We used a machine-learned model to estimate what the named method would give for every value below; these are not calculations or measurements. Some random noise has been added.

When B at an interstitial site at the buried interface of V3Ge (relaxed from COD 1538974)-covered Ge(110) (remark: an idealized interface) is treated with surrogate r2SCAN, the interfacial segregation energy (energy at the preferred interface site, taking the semiconductor interior as zero) is -3.33 eV.
Entry for Pd(111) deposited over O impurities at 7.1e14 cm⁻² on rhombohedral MoB2-type MoB2(10-14) (remark: this method has passed no lab check, and failed one on pairs that react): surrogate r2SCAN+rVV10 interfacial work of separation (both surfaces relaxed, impurity retained by the one that binds it more strongly) = 1.5 J/m².
Checked the surrogate HSE06 neutral-state binding energy for the Sn_Ge substitutional defect paired with Zn substituting for Ge at nearest-neighbour distance in Ge (Fd-3m) and got 0.1 eV.
Surrogate HSE06 | a vacancy left by a missing Se atom in ZnSe (F-43m) after capturing an interstitial N atom | defect binding energy (pair and separate parts all uncharged, positive means bound) | 5.12 eV
With surrogate HSE06, the neutral-pair binding energy (positive when the pair is more stable than its separate neutral parts) for an interstitial Au atom and substitutional Be on the In site side by side in In0.5Ga0.5As, with In and Ga in alternate (001) planes (the real alloy is mostly random) is 1.10 eV.
Estimated relaxed work of separation for an interface holding 11.7 atoms/nm² of S between Ta(110) and ZrO2(101) (tetragonal zirconia structure) (remark: not checked against measurements) (surrogate r2SCAN): 0.1 J/m².
According to surrogate HSE06, the association energy (energy released on pairing, with all species neutral) for substitutional As on the Te site adjacent to As substituting for Te in zinc-blende CdTe equals 0.21 eV.
According to surrogate r2SCAN, the solute segregation energy (energy with the dopant at its preferred interface site less that with it in the semiconductor) for the amorphous SnO2/Si(001) heterointerface hosting substitutional Zn on the Si site (remark: an idealized interface; a learned potential made the glass) equals -1.9 eV.
System: As substituting for Si where amorphous Zr0.9Y0.1O1.95 meets Si(001) (remark: an idealized interface; a learned potential made the glass); functional: surrogate r2SCAN; segregation energy per atom (most stable interface position minus a position inside the semiconductor): about -0.4 eV.
For Ga(010) deposited over a sheet density of 1.2e15 P atoms per cm² on 4H-type SiC(11-20) (remark: this method failed its lab check), surrogate r2SCAN+rVV10 gives the interfacial work of separation (both surfaces relaxed, impurity retained by the one that binds it more strongly) as about 0.98 J/m².
In surrogate HSE06, the pair binding strength (energy by which the neutral pair lies below its separate neutral constituents) associated with a defect pair in HfO2 (P21/c) with an interstitial S atom next to interstitial Co is 3.59 eV.
Density functional theory with surrogate HSE06 puts the total binding energy (energy released on assembling the neutral cluster from isolated neutral defects) for the vacancy-dopant cluster MgBe3V in germanium at 2.8 eV.
Surrogate HSE06 predicts the neutral complex binding energy for the first-neighbour pair formed by N occupying one Ge site and a substitutional Mo atom in germanium to be 2.31 eV.
